Estimates, from a fitted model

For each compound: ML-estimated band gap [eV]; ML-estimated thermal conductivity [W/m·K]; ML-estimated bulk modulus [GPa]; ML-estimated Debye θ [kelvins]
PbSiS3 (Pnma): 2.5 0.93 31.9 215
Zn3V2(SeO4)4: 2.9 1.42 43.7 323
Ca0.9Sr0.1O: 6.5 8.7 111 601
KSmGeS4 (P2_1): 3.1 1.20 26.5 224
(PH4)2IrI6 (Fm-3m): 1.9 1.18 12.0 140
Zn0.82Ga0.18P0.3S0.7: 2.7 5.4 77 356
Li2Eu0.94Sr0.06GeS4: 2.6 1.82 44.3 300
Ir2Sn3S3: 0.74 11.0 118 290